Machine-learning estimates, not calculations

{"formula": "NiTe2(0001) (P-3m1) grown on AgAlSe2(101) (I-42d)", "xc": "ML-r²SCAN+rVV10", "remark": "this method failed a lab check: work of separation", "work of separation per unit area [J/m2]": 0.39}